Machine-learning estimates for known or invented materials:

When BrFHNa (space group P-1, #2) is calculated with ML-r2SCAN+rVV10, the volumetric mass density is 2.9 g/cm^3.

When aluminium tantalate (space group I4_1md, #109) is calculated with ML-r2SCANh, the volumetric mass density is 7.4 g/cm^3.